Surrogate-model predictions

compound	symmetry	case	theory	result
3C-silicon carbide	F4̄3m, no. 216	complex of a Be substitutional on C and a N substitutional on C	ML-predicted HSE06 hybrid DFT	binding energy for Be_C[−] + N_C[+] ⇌ (Be_C-N_C)[0] (positive = bound) 0.78 eV
wurtzite aluminum nitride	P6₃mc, no. 186	complex of a Be interstitial and the N self-interstitial	surrogate HSE06 hybrid DFT	binding energy for Fermi level at the valence band maximum (positive = bound) -1.67 eV
wurtzite gallium nitride	-	complex of a Sn substitutional on Ga and a Mn interstitial	estimated HSE06 hybrid DFT	binding energy for Fermi level at the valence band maximum (positive = bound) -1.74 eV
sapphire (alumina)	-	complex of a La substitutional on Al and a Sn substitutional on Al	ML-estimated HSE06 hybrid DFT	binding energy for Fermi level in the middle of the gap (positive = bound) 0.23 eV